Properties predicted by machine learning for real and hypothetical materials (not simulated directly).

- Al<sub>0.75</sub>Ga<sub>0.25</sub>P/In<sub>0.125</sub>Al<sub>0.875</sub>P heterojunction, pseudomorphic on GaAs(110): ML-HSE06 + SOC (remark: this method failed a lab check) valence band lineup (Al<sub>0.75</sub>Ga<sub>0.25</sub>P measured from In<sub>0.125</sub>Al<sub>0.875</sub>P) 0.1 eV